Zr2HfC2 (C2/m), (010) surface / ML-r²SCAN / work function: 3.37 eV
trigonal ScPaMoO6 (P-31c, trigonal), neutral O vacancy (VO), O-rich / ML-r²SCAN / defect formation energy: 5.58 eV
La12Ti4Ga6Mo2C7 (Imm2) / ML-r²SCAN / shear modulus: 39.6 GPa
Ba2ZnTeO6 (C2/m) / ML-r2SCANh (remark: without LO-TO splitting) / top optical phonon: 743 cm-1